According to ML-r2SCAN+rVV10 with HSE06 band edges, the hexagonal InGaO₃ (112̄0)/trigonal Si₃N₄ (101̄0) heterointerface has a valence band offset Ev(InGaO₃) − Ev(Si₃N₄) of -1.71 eV.
According to ML-r2SCAN+rVV10 with HSE06 band edges, F-43m AlAs(110) on F-43m SiGe(110) has a valence band offset Ev(AlAs) − Ev(SiGe) of -1.07 eV.
According to ML-r2SCAN+rVV10 with HSE06 band edges, the monoclinic YTaO₄ (001)/cubic CaTe (100) heterointerface has a valence band offset Ev(YTaO₄) − Ev(CaTe) of -3.91 eV.
According to ML-r2SCAN+rVV10 with HSE06 band edges, F-43m CdSe(111)A on Pnma BaCu2Se2(100), fit 2 has a valence band offset Ev(CdSe) − Ev(BaCu₂Se₂) of -0.78 eV.
At the ML-r2SCAN+rVV10 with HSE06 band edges level, the tetragonal Cu₂HgSiTe₄ (001)/orthorhombic AlInN₂ (010) [wurtzite (10-10)] heterointerface shows a valence band offset Ev(Cu₂HgSiTe₄) − Ev(AlInN₂) of 1.26 eV.
According to ML-r2SCAN+rVV10 with HSE06 band edges, the tetragonal KN₃ (112)/rhombohedral CuRhO₂ (011̄2) heterointerface has a valence band offset Ev(KN₃) − Ev(CuRhO₂) of -1.59 eV.
At the ML-r2SCAN+rVV10 with HSE06 band edges level, the orthorhombic GeSe (100)/orthorhombic YCuS₂ (001) heterointerface shows a valence band offset Ev(GeSe) − Ev(YCuS₂) of 1.15 eV.
At the ML-r2SCAN+rVV10 with HSE06 band edges level, P212121 BaSiO3(001) on P4mm BaTiO3(210) shows a valence band offset Ev(BaSiO₃) − Ev(BaTiO₃) of -1.27 eV.
According to ML-r2SCAN+rVV10 with HSE06 band edges, the tetragonal CdAs₂ (110)/tetragonal SnO₂ (110) heterointerface has a valence band offset Ev(CdAs₂) − Ev(SnO₂) of 2.94 eV.
According to ML-r2SCAN+rVV10 with HSE06 band edges, the tetragonal MgF₂ (110)/trigonal Te (101̄0) heterointerface, coincidence cell 2 has a valence band offset Ev(MgF₂) − Ev(Te) of -6.45 eV.
According to ML-r2SCAN+rVV10 with HSE06 band edges, the rhombohedral AgScO₂ (0001)/chalcopyrite CaGeN₂ (001) heterointerface has a valence band offset Ev(AgScO₂) − Ev(CaGeN₂) of -0.28 eV.
According to ML-r2SCAN+rVV10 with HSE06 band edges, the rock-salt NiO (100)/rhombohedral Al₄C₃ (0001) heterointerface has a valence band offset Ev(NiO) − Ev(Al₄C₃) of -1.25 eV.
According to ML-r2SCAN+rVV10 with HSE06 band edges, the cubic Cs₂TeBr₆ (100)/tetragonal Sr₂TiO₄ (001) heterointerface has a valence band offset Ev(Cs₂TeBr₆) − Ev(Sr₂TiO₄) of -0.57 eV.
At the ML-r2SCAN+rVV10 with HSE06 band edges level, the rhombohedral NaScO₂ (0001)/cubic perovskite RbCaF₃ (110) heterointerface, coincidence cell 3 shows a valence band offset Ev(NaScO₂) − Ev(RbCaF₃) of 4.42 eV.
At the ML-r2SCAN+rVV10 with HSE06 band edges level, the spinel MgSc₂S₄ (110)/hexagonal MoS₂ (0001) heterointerface shows a valence band offset Ev(MgSc₂S₄) − Ev(MoS₂) of -0.79 eV.
According to ML-r2SCAN+rVV10 with HSE06 band edges, the monoclinic TiS₃ (101)/rhombohedral NaHoS₂ (101̄4) heterointerface (remark: 4f levels left out) has a valence band offset Ev(TiS₃) − Ev(NaHoS₂) of 0.36 eV.
According to ML-r2SCAN+rVV10 with HSE06 band edges, the SiO₂ (101) (P4₁2₁2)/cubic ZnGa₂O₄ (100) heterointerface has a valence band offset Ev(SiO₂) − Ev(ZnGa₂O₄) of -0.47 eV.
According to ML-r2SCAN+rVV10 with HSE06 band edges, the trigonal ZrS₂ (0001)/tetragonal Si₃Ge (210) [diamond structure (310)] heterointerface has a valence band offset Ev(ZrS₂) − Ev(Si₃Ge) of -0.85 eV.
At the ML-r2SCAN+rVV10 with HSE06 band edges level, the cubic BaTe (100)/cubic SiGe (110) heterointerface shows a valence band offset Ev(BaTe) − Ev(SiGe) of -1.13 eV.
At the ML-r2SCAN+rVV10 with HSE06 band edges level, Fm-3m SrCl2(111) on I4/mmm Na2HgO2(001), fit 2 shows a valence band offset Ev(SrCl₂) − Ev(Na₂HgO₂) of -3.19 eV.
According to ML-r2SCAN+rVV10 with HSE06 band edges, the monoclinic Ga₄GeO₈ (001)/orthorhombic RbO (001) heterointerface has a valence band offset Ev(Ga₄GeO₈) − Ev(RbO) of -3.61 eV.
At the ML-r2SCAN+rVV10 with HSE06 band edges level, the hexagonal MoS₂ (0001)/rhombohedral SnSb₂Te₄ (0001) heterointerface shows a valence band offset Ev(MoS₂) − Ev(SnSb₂Te₄) of -0.89 eV.
At the ML-r2SCAN+rVV10 with HSE06 band edges level, the half-Heusler NbFeSb (110)/orthorhombic YCrO₃ (100) heterointerface shows a valence band offset Ev(NbFeSb) − Ev(YCrO₃) of 2.28 eV.
According to ML-r2SCAN+rVV10 with HSE06 band edges, the tetragonal PdS (001)/tetragonal BaTiO₃ (110) heterointerface has a valence band offset Ev(PdS) − Ev(BaTiO₃) of 1.87 eV.